Surrogate-model predictions

estimated r2SCAN gives Mo diffusing interstitially in rutile titanium dioxide (q = +6) a migration barrier of 1.24 eV.
ML-HSE06 predicts that a substitutional Zr impurity at the Ca site next to a Ca vacancy (Zr_Ca–V_Ca) in CaF2 (calcium fluoride) in No. 225 (remark: shallow levels aren't counted) has an E(+1/0) - E_VBM of 1.2 eV.
surrogate HSE06 predicts that a substitutional Cl impurity at the C site next to a substitutional O impurity at the Si site (Cl_C–O_Si) in 4H-silicon carbide has an Eb (isolated defects minus complex) for Cl_C (q = -1) + O_Si (q = 0) ⇌ (Cl_C-O_Si) (q = -1) of 4.23 eV.
ML-predicted HSE06 gives a substitutional La impurity at the Hf site next to a Hf vacancy (La_Hf–V_Hf) in monoclinic hafnium oxide in No. 14 (remark: shallow levels aren't counted) an E(-3/-5) - E_VBM of 2.56 eV.
ML-HSE06 predicts that a substitutional Be impurity at the Ga site next to a substitutional Y impurity at the Ga site (Be_Ga–Y_Ga) in gallium antimonide-I has an Eb (isolated defects minus complex) for Be_Ga (q = -1) + Y_Ga (q = 0) ⇌ (Be_Ga-Y_Ga) (q = -1) of 0.12 eV.
ML-predicted HSE06 predicts that a substitutional Ca impurity at the B site next to a substitutional P impurity at the N site (Ca_B–P_N) in h-boron nitride (remark: shallow levels aren't counted) has an E(+4/+3) - E_VBM of 0.06 eV.
surrogate HSE06 gives a substitutional Ge impurity at the Zr site next to a substitutional Mo impurity at the Zr site (Ge_Zr–Mo_Zr) in monoclinic zirconia in No. 14 (remark: shallow levels aren't counted) an E(0/-2) - E_VBM of 3.72 eV.
ML-estimated HSE06 gives Nb on W's site next to interstitial Cr in 2H-WS2 in P63/mmc an Eb (isolated defects minus complex) for neutral defects of 1.91 eV.